amorphous Si60Al26Sr14 oxynitride with 39% N; ML-r²SCAN+rVV10 (remark: a learned potential made the glass); tensile modulus 126 GPa
glassy Fe-B-Cr (13 at.% B and 10 at.% Cr, balance Fe); ML-r²SCAN (remark: a learned potential made the glass; the modulus is about 15% above a fully relaxed glass's); tensile modulus 154 GPa
aluminum hafnium titanium oxide glass (Al$_{0.53}$Hf$_{0.38}$Ti$_{0.09}$O$_{1.735}$); ML-r²SCAN+rVV10 (remark: a learned potential made the glass); tensile modulus 151 GPa
amorphous N47Co46Al7; ML-r²SCAN (remark: a learned potential made the glass; the modulus is about 15% above a fully relaxed glass's); tensile modulus 124 GPa